compound; space group; system; method; remark; result
NbFeNi3Se11; Amm2; -; ML-r²SCAN; -; plasma energy 1.68 eV
Mg₂MnFe₃; No. 166; -; ML-r2SCAN, quasi-harmonic to first order; -; average linear CTE at room temperature (r2SCAN) 13.7 ppm/°C
Ra₂SrIrO₆; No. 2; -; ML-HSE06; -; estimated band gap E_g 1.80 eV
Na(110) on a wurtzite-structured BeO(10−10) substrate; -; -; ML-r2SCAN+rVV10 with HSE06 band edges; -; electron barrier height 3.78 eV
Sc4Cr2Si12Ru3Pt9; P6/mmm; -; ML-r²SCAN; -; modulus of elasticity in shear 82 GPa
Ti₂Co₇; No. 69; -; ML-r²SCAN; -; bulk modulus B 181 GPa
Si₃B₃O₉N; No. 188; -; ML-r²SCAN; -; hole effective mass 5.9 m_e
CrRu₂Ir; No. 63; -; ML-r²SCAN; -; average linear thermal expansivity at room temperature 7.7 ppm/°C
Ba0.5Sr0.5TiO3/La0.5Y0.5Al0.25Lu0.75O3 on Ba0.5Sr0.5TiO3(001); -; -; an ML model of a dielectric-dependent hybrid + spin-orbit coupling; this method failed a lab check; CBM of La₀.₅Y₀.₅Al₀.₂₅Lu₀.₇₅O₃ relative to Ba₀.₅Sr₀.₅TiO₃ 3.38 eV
Pd2Ge; I4/mmm; (101) surface; ML-r²SCAN; -; surface energy 1.13 J m-2
CuZn(110) on a SrO-terminated cubic perovskite-structured SrTiO₃(001) substrate; -; -; ML-r2SCAN+rVV10 with HSE06 band edges; -; electron barrier height 1.07 eV
Zn₄TeS₃; No. 160; -; ML-r2SCAN+rVV10; -; isotope-pure κ_ph at room temperature, averaged over directions (BTE, r2SCAN) 12.4 W/mK
LaCuO2; R-3m; C on O's site; ML-r2SCAN with HSE06 band edges; further charges may be stable; (0/-) defect level above the top of the valence band 2.45 eV
crystalline Mo3TaN4 on amorphous Al2O3 with 2 O/nm² between them; -; -; ML-r²SCAN; "a learned potential made the glass; this method failed a lab check"; eWF 4.14 eV
Ba3Sc2BiN3O3; Pca21; -; ML-r²SCAN; -; static dielectric constant ε_0 22.0
junction between Al₀.₇₅Ga₀.₂₅N and In₀.₀₆₂₅Al₀.₃₇₅Ga₀.₅₆₂₅N grown on GaN(0001); -; -; ML-HSE06 + spin-orbit coupling; this method failed a lab check; CBM of In₀.₀₆₂₅Al₀.₃₇₅Ga₀.₅₆₂₅N relative to Al₀.₇₅Ga₀.₂₅N -0.69 eV
CaNiTl2O6; Pnma; -; ML-HSE06; -; estimated band gap E_g 1.65 eV
La₀.₇₁Si₀.₁₅Al₀.₁₄Ox glass; -; -; ML-r²SCAN; a learned potential made the glass; form. energy -3.47 eV/atom
BeS; No. 225; Beᵢ diffusion, ion charge: 2, path: the easiest; ML-HSE06 on a learned potential's paths; -; diffusion energy barrier 0.63 eV
BaPd₆Ga₄; No. 187; (10-10) slab; ML-r²SCAN; -; vacuum work function 3.16 eV
NaTlVBiO₆; No. 2; (010) slab, from the bulk band edges; ML-HSE06; -; ionization potential (IP) 7.25 eV
KCuAl₂Te₄; No. 40; -; ML-r2SCAN+rVV10; -; ΔH_f -0.65 eV/atom
SnS; No. 82; tin vacancy, in the growth that favours it most; ML-r2SCAN+rVV10 with HSE06 band edges; further charges may be stable; defect formation energy with E_F halfway between the VBM and CBM 0.53 eV
TiMg₃; No. 139; single Mg ↔ Ti site swap, charge: 0; ML-r²SCAN; -; antisite pair formation energy (nearby sites) 0.66 eV
cubic ZnSe₂(100) deposited on cubic Ba₂MgWO₆(100); -; -; ML-r2SCAN+rVV10 with HSE06 band edges; -; VBM of ZnSe₂ relative to Ba₂MgWO₆ 1.93 eV
Ti2Fe3Si; P63/mmc; -; ML-r²SCAN; -; plasma energy 2.83 eV
Ni(001) on a wurtzite-structured AlN(11−20) substrate; -; -; ML-r2SCAN+rVV10 with HSE06 band edges; -; electron barrier height 3.09 eV
TiGeO₂; No. 25; -; ML-r2SCAN+U; -; ΔH_f -2.26 eV/atom
CaHfO₂Te; No. 99; -; ML-r²SCAN; without LO-TO splitting; maximum zone-center phonon frequency (no LO-TO splitting) 599 cm-1
La₄Fe₃B₆; No. 12; -; ML-r²SCAN; -; bulk modulus B 73 GPa
Zn₃Ag₂TeSe₂O₁₃; No. 146; -; ML-r²SCAN; -; effective mass of electrons 0.38 m_e
GaFe₂P₃O₁₂; No. 140; neutral iron vacancy, Fe-rich; ML-r²SCAN; -; ΔE_f 9.01 eV